Estimates for ideal, clean interfaces

When B2 PrMg(100)/D03 LaMg₃(100) is calculated with ML-predicted r²SCAN+rVV10, the work of separation is 1.8 J/m².

When R-3m CaCN2(01-12) on R-3m B(01-12) is calculated with ML-predicted r²SCAN+rVV10, the work of separation is 1.7 J/m².

We ran ML-predicted r²SCAN+rVV10 on tetragonal Mo₃B₂(201)/orthorhombic Sr₃P₄(100) (remark: this method failed a lab check: work of separation) and found that its work of separation is 2.3 J/m².

We ran ML-predicted r²SCAN+rVV10 on tetragonal Sr₄As₂O(001)/monoclinic MgWO₄(110) and found that its work of separation is 1 J/m².

We ran ML-predicted r²SCAN+rVV10 on B₂₇-TiB(001)/TiSi₂(001) [Cmcm] and found that its work of separation is 3.6 J/m².

We ran ML-predicted r²SCAN+rVV10 on R-3m KSmS2(0001) on I4/mmm Ba2ZrO4(001) and found that its work of separation is 0.4 J/m².

We ran ML-predicted r²SCAN+rVV10 on fcc Co(110)/cubic Ir(110) and found that its work of separation is 4.4 J/m².

We ran ML-predicted r²SCAN+rVV10 on the Cu(001)–IrSi(011) interface (remark: this method has passed no lab check, and failed one on pairs that react) and found that its work of separation is 3.1 J/m².